Properties predicted by machine learning for real and hypothetical materials

compound, symmetry, theory, remark, result
SiI4 (tetraiodosilane), I-42m, ML-r²SCAN+rVV10, -, hole mass 2.28 m_e
amorphous Y0.6Dy0.4O1.09N0.27 on 4H-SiC, -, ML-r²SCAN with hybrid band edges, a learned potential made the glass; this method failed a lab check; 4f levels left out, electron barrier -0.21 eV
Y2IrSi, Amm2, "ML-r²SCAN, quasi-harmonic to first order", -, mean linear thermal expansion at 300 K by r2SCAN 9.9 10⁻⁶/K
Cu1 Hg1 Mn2 O6, C2/m, "ML-r²SCAN+U, with HSE06's ε∞", -, static dielectric constant 10.1
Al6 Cu1 Fe5(131) slab, Cmmm, ML-DFT (r2SCAN), -, surface energy 1.81 J/m2
Ho2 S4 Zn1, Fd-3m, ML-DFT (r2SCAN), -, mean lattice thermal conductivity with one isotope of each element at 300 K by the Boltzmann equation in r2SCAN 6.0 W/(m K)
F6 In1 Mo1 Rb2, P-1, ML-r²SCAN+U+rVV10, -, mean electron effective mass 1.00 m_e
amorphous Sc0.5Si0.5O1.5N0.17 on Si, -, ML-r²SCAN with hybrid band edges, a learned potential made the glass; this method failed a lab check, electron barrier 1.94 eV
As2 Pd8 Zr1(51-1) slab, C2/m, ML-RPBE, -, adsorption energy of OH by RPBE -0.48 eV
Ag1 Ca1 Rh1, Imma, ML-DFT (r2SCAN), -, shear modulus 37.8 GPa
La2Pt4GaP3, P-4m2, ML-DFT (r2SCAN), -, plasma frequency 4.02 eV
amorphous SiO2–HfO2 dielectric stack incorporating a layer of Cs–Y–O with cation fractions of 75% Cs and 25% Y, -, ML-DFT (r2SCAN), a learned potential made the glass; this method failed a lab check; the HfO2 is largely crystalline, threshold shift -1.790 V
1L MoSSe (S side down) on a Pb(110) electrode, -, ML-r²SCAN+rVV10, -, unrelaxed work of separation 0.48 J/m²
P6_3/mmc BaTl2As2(0001) with a P-62m Yb3Si5(10-10) overlayer, -, ML-r²SCAN+rVV10 with HSE06 band edges, this method failed a lab check, electron barrier 0.09 eV
C3 Hf2 Ti2(131) slab, C2/m, ML-DFT (r2SCAN), -, work function 3.66 eV
Si2 Sr2 Zn1(110) slab, P4/mbm, ML-DFT (r2SCAN), -, work function 2.75 eV
As7 N2 Sn1, Pna2_1, ML-DFT (r2SCAN), -, plasma frequency 2.25 eV
Ti(0001) on LaPO4(010) (monazite structure), -, ML-r²SCAN+rVV10 with HSE06 band edges, -, electron barrier 2.64 eV
Sr2Zn3W3O14, Amm2, ML-r²SCANh, -, electronic permittivity 4.08
I-42m Zr3GeO8(103) with a P4/mmm MnPt(001) overlayer, -, ML-r²SCAN+rVV10 with HSE06 band edges, this method failed a lab check, electron barrier 1.78 eV
Cs1 O2 Tb1, R-3m, ML-hybrid DFT (HSE06), -, electronic permittivity 3.64
Ge1 Te15 Ti9(0001) slab, P3m1, an ML model of the study of adsorption in HSE06+D4 (starting from r²SCAN+rVV10's structures), -, adsorption energy of CO by HSE06+D4 -0.59 eV
amorphous Ge40Te33Ti22Fe5 oxide, -, ML-DFT (r2SCAN), a learned potential made the glass, static dielectric constant 13.7
Cu2 S3(0001) slab, P6_3/mmc, ML-DFT-PBEsol, -, work function 5.13 eV